Surrogate-model predictions for materials that may not exist (not simulated directly).

With ML-DFT-HSE06, we obtain for PuAg<sub>2</sub>SmO<sub>2</sub>Te<sub>2</sub> (space group P4mm) (remark: 4f levels left out) a predicted band gap of 1.84 eV.

With ML-HSE06 + spin-orbit coupling, we obtain for the Zn<sub>0.4375</sub>Mg<sub>0.5625</sub>S<sub>0.875</sub>Se<sub>0.125</sub>/Ge<sub>0.8125</sub>Si<sub>0.1875</sub> interface on a (110) GaAs substrate (remark: this method failed a lab check) a hole barrier from the first layer into the second of -2.32 eV.

Calculations on IrNiHf (space group P6<sub>3</sub>/mmc) with ML-DFT-r2SCAN yield a plasma frequency of 4.41 eV.

With ML-DFT-r2SCAN, we obtain for Ga<sub>2</sub>CdO<sub>4</sub>(001) surface (space group Pnma) a surface energy of 1.12 J/m2.

Calculations on C<sub>12</sub>H<sub>22</sub>O<sub>2</sub> (space group P2<sub>1</sub>) with ML-DFT-r2SCAN yield a shear modulus of 5.5 GPa.

With ML-r2SCAN+rVV10, we obtain for BiCs<sub>3</sub>Se<sub>4</sub>(001) surface (space group P2<sub>1</sub>/c) a surface energy of 0.23 J/m2.

Calculations on CaLaAgF6 (space group P3) with ML-DFT-r2SCAN (remark: without LO-TO splitting) yield a highest zone-center phonon frequency of 403 cm-1.

Calculations on Cu<sub>4</sub>Cr<sub>3</sub>NaO<sub>9</sub> (space group Amm2) with ML-DFT-r2SCAN yield a formation energy of -1.60 eV/atom.

With ML-DFT-HSE06, we obtain for As (space group Pmna) a predicted band gap of 0.79 eV.

Calculations on a-Nb<sub>0.51</sub>B<sub>0.4</sub>Ta<sub>0.09</sub>O<sub>2.1</sub> with ML-r2SCAN+rVV10 (remark: a learned potential made the glass) yield a density of 3.83 g/cm³.

Calculations on MgSrB<sub>2</sub>O<sub>5</sub> (space group Pm) with ML-DFT-r2SCAN yield a mean lattice thermal conductivity with one isotope of each element at 300 K by the Boltzmann equation in r2SCAN of 2.63 W/(m K).

Calculations on the hexagonal Hf(10-10)/monoclinic HfS<sub>3</sub>(001) interface with ML-r2SCAN+rVV10 with HSE06 band edges (remark: this method failed a lab check) yield an electron barrier of -0.10 eV.

With ML-DFT-r2SCAN, we obtain for ZrMgN<sub>2</sub> (space group Pna2<sub>1</sub>) a static dielectric constant of 11.9.

Calculations on ULi<sub>6</sub>S<sub>6</sub> (space group R-3m) with ML-DFT-r2SCAN yield a hole mass of 1.70 m_e.

Calculations on Cd0.875Mg0.125Se/In0.6875Al0.3125As on Al0.1875Ga0.8125Sb(001) with ML-HSE06 + spin-orbit coupling (remark: this method failed a lab check) yield a hole barrier from the first layer into the second of -0.85 eV.

With ML-r2SCAN+rVV10 with HSE06 band edges, we obtain for cubic NaF(100) on top of tetragonal Zn<sub>3</sub>P<sub>2</sub>(101) a valence offset (film less substrate) of -5.63 eV.

With ML-DFT-r2SCAN, we obtain for Ga<sub>8</sub>Mg<sub>3</sub>Sr<sub>2</sub>Ba<sub>5</sub> (space group I4<sub>1</sub>/amd) a phonon-limited resistivity at 300 K of 145 μΩ cm.

With ML-r2SCAN on a learned potential's paths, we obtain for diffusion of interstitial Ga in Ni<sub>4</sub>Ga<sub>4</sub>TiZr<sub>3</sub> (space group Cmmm) (path: the easiest) a migration barrier of 0.57 eV.

With ML-DFT-r2SCAN, we obtain for LaCaSrSbO<sub>6</sub> (space group Pc) a predicted band gap of 4.71 eV.

With ML-r2SCAN+rVV10, we obtain for I4/mmm Ba2SnO4(001) on Cmc21 Bi2GeO5(100) (remark: this method failed a lab check) a work of separation of 1.07 J/m².

With an ML model of a dielectric-dependent hybrid + spin-orbit coupling, we obtain for SrSnO3/BiSc0.25In0.75O3 on SrZr0.75Hf0.25O3(001) (remark: this method failed a lab check) an electron barrier from the first layer into the second of 0.89 eV.

Calculations on a-SiO<sub>2</sub>/(Ti,Tm)O<sub>x</sub>/a-HfO<sub>2</sub> (Ti:Tm = 75:25 in the interlayer) with ML-DFT-r2SCAN (remark: a learned potential made the glass; this method failed a lab check; the HfO2 is largely crystalline) yield a threshold shift of -0.074 V.

Calculations on Cu alloyed with Y (T = 650 K) with ML-DFT-r2SCAN yield a free energy of segregation to grain boundaries of -1.43 eV.

With ML-DFT-r2SCAN, we obtain for CsAg2In (space group R-3m) a predicted band gap of 0.00 eV.

With ML-r2SCAN+rVV10, we obtain for Rb2MoBr4F2 (space group C2/m) a hole mass of 4.0 m_e.

Calculations on Mn<sub>3</sub>Se<sub>2</sub>S(0001) surface (space group P-3m1) with ML-r2SCAN+rVV10 yield an ionization energy of 5.55 eV.

Calculations on P63/mmc Mg(10-11) on P63cm YInO3(10-10) with ML-r2SCAN+rVV10 (remark: this method failed a lab check) yield a work of separation of 1.93 J/m².

Calculations on Ga<sub>4</sub>AuSc<sub>5</sub> (space group P4/mmm) with ML-DFT-r2SCAN yield a shear modulus of 36.5 GPa.

With ML-r2SCAN+rVV10, we obtain for a dilute Sn dopant in C (space group P6<sub>3</sub>/mmc) a heat of solution from its element of 7.28 eV.

With ML-DFT-r2SCAN, we obtain for a-SiH (atomic ratio Si:H = 90:10, 2.219 g/cm3) (remark: a learned potential made the glass) a static dielectric constant of 15.3.

With an ML model of the study of adsorption in HSE06+D4 (starting from r2SCAN's structures), we obtain for Mg<sub>4</sub>SrP<sub>2</sub>(110) surface (space group P4<sub>2</sub>/mnm) an adsorption energy of Cl by HSE06+D4 of -2.82 eV.

Calculations on TiCs<sub>2</sub>Te<sub>2</sub>Se (space group P-1) with ML-DFT-HSE06 yield a predicted band gap of 1.77 eV.